Estimated by a model fitted to DFT

- P41212 SiO2(101) on R-3c Fe2O3(0001): ML-predicted r2SCAN+rVV10 separation work 1.2 J/m^2
- Ti3AlN(110) covered by SmRh(110): ML-predicted r2SCAN+rVV10 separation work 3.4 J/m^2
- P63/mmc Ti2InN(0001) on C2/c CaAl4O7(100): ML-predicted r2SCAN+rVV10 (remark: this method failed a lab check: work of separation) separation work 2.3 J/m^2
- YCuS2(001) covered by RbHoS2(11-20): ML-predicted r2SCAN+rVV10 separation work 0.5 J/m^2
- CeO2(110) covered by BaF2(111): ML-predicted r2SCAN+rVV10 separation work 0.9 J/m^2
- Fm-3m CoSi2(110) on P-4m2 InGaSb2(100) [zincblende (110)]: ML-predicted r2SCAN+rVV10 (remark: this method failed a lab check: work of separation) separation work 1.6 J/m^2
- Fe3Si(100) covered by WC(10-10): ML-predicted r2SCAN+rVV10 separation work 6.5 J/m^2
- Ca(111) covered by NiGe(001): ML-predicted r2SCAN+rVV10 separation work 2.4 J/m^2
- Ca2Sn(001) covered by YNbO4(010): ML-predicted r2SCAN+rVV10 separation work 1 J/m^2
- BaSnO3(100) covered by AlAs(100): ML-predicted r2SCAN+rVV10 separation work 2.2 J/m^2
- CuGaS2(110) covered by NiAl(111): ML-predicted r2SCAN+rVV10 (remark: this method failed a lab check: work of separation) separation work 1.7 J/m^2
- CdBr2(0001) covered by AlTi4N3(0001): ML-predicted r2SCAN+rVV10 (remark: this method failed a lab check: work of separation) separation work 1.6 J/m^2
- NbSi2(0001) covered by Tm(0001): ML-predicted r2SCAN+rVV10 separation work 3.4 J/m^2
- MgPd(110) covered by PtSi(101): ML-predicted r2SCAN+rVV10 separation work 2.6 J/m^2
- K2S(111) covered by HoS(100): ML-predicted r2SCAN+rVV10 (remark: this method failed a lab check: work of separation) separation work 0.3 J/m^2
- SnSe(010) (Cmcm) covered by LiBr(110): ML-predicted r2SCAN+rVV10 separation work 0.3 J/m^2
- CaO(100) covered by cubic ZnS(110): ML-predicted r2SCAN+rVV10 separation work 0.4 J/m^2
- ZrOS(110) covered by NaYS2(10-14): ML-predicted r2SCAN+rVV10 separation work 0.9 J/m^2
- Pm-3m SrMg(100) on Pm-3n V3Si(100): ML-predicted r2SCAN+rVV10 separation work 2.3 J/m^2
- HfSi(110) covered by Cr3C2(001): ML-predicted r2SCAN+rVV10 separation work 3.6 J/m^2
- P-6m2 NbN(10-12) on Fm-3m SnTe(100): ML-predicted r2SCAN+rVV10 (remark: this method failed a lab check: work of separation) separation work 2.4 J/m^2
- Cu3Al(100) covered by RuAl(110): ML-predicted r2SCAN+rVV10 separation work 3.8 J/m^2
- R-3m Ti5Al2C3(0001) on F-43m GaN(111)A: ML-predicted r2SCAN+rVV10 (remark: this method failed a lab check: work of separation) separation work 5.1 J/m^2
- Zr(10-10) covered by TiO(20-1): ML-predicted r2SCAN+rVV10 separation work 2.7 J/m^2